Estimates, from a fitted model

Columns: ML-estimated static dielectric constant; ML-estimated highest zone-centre phonon frequency [cm⁻¹]; ML-estimated band gap [eV]; ML-estimated hardness H [GPa]; ML-estimated rigidity modulus [GPa]
AgBC | 12.0 1443 1.41 9.3 72
tetragonal LiZn0.09Cd0.91Sb (P4/nmm) | 19.5 267 0.66 2.12 24.2
BaMg2F6 | 8.3 550 10.03 3.01 36.5
Gd3Fe2Cl15 | 6.9 341 2.82 1.33 10.8
NaHf3Mg3Nb7O27 | 23.3 864 4.18 8.7 67
Ni0.05Co0.95CO3 | 7.6 1442 3.84 4.28 57
PbLaVO5 | 21.8 881 3.03 3.57 30.8
Be0.16Ca0.84O | 12.1 616 6.60 7.0 76
SrK3Br5 | 5.6 162 6.43 0.205 8.2
RbMgVO4 | 7.0 931 3.62 4.04 23.8
CaP0.16V3.84O9 | 7.1 1065 1.98 6.5 40.6
Yb2MnCuO6 | 20.4 648 1.51 10.8 70
Ca2Hf2PbO7 | 45.4 755 4.16 7.3 80
ScH11Cl2O6 | 6.0 3389 6.20 0.79 10.3
cubic Ba2Ce0.0175Y0.0005HoNbO6.036 (Fm-3m) | 40.5 808 3.79 7.7 84
BiCoS2.244O0.748 | 32.5 548 0.76 2.57 29.9
Mg2C | 15.3 405 1.62 8.2 88
Sr0.1Sb0.9O2 | 13.0 802 3.54 8.7 59
K6CdFe2Br2O6 | 7.8 659 2.75 1.66 14.3
LiNd2PO6 | 16.3 919 6.14 7.4 64
PbSn0.4Ti0.6O3 | 702 728 3.35 4.06 50.0
HoTiNbO6 | 25.6 866 3.66 7.1 71
Ta3Co6Ni2B3O20 | 13.8 1152 2.99 8.6 72
B5LaNiO10 | 8.6 1379 4.65 12.4 83
Ba2HoNbCe0.0176Pr0.0004O6.04 | 39.7 804 3.79 7.7 83
TbCd3As2P | 22.0 265 0.68 3.09 32.2
DyBaO3 | 24.7 565 4.04 5.3 57
Y2MnO4 | 11.9 635 3.77 6.9 59
K2GeW2O9 | 13.8 1022 3.72 4.49 30.0
BaMgH6O5 | 8.7 3750 5.95 2.27 22.5
Ba3LaNb3Te12 | 22.4 234 0.54 1.78 16.6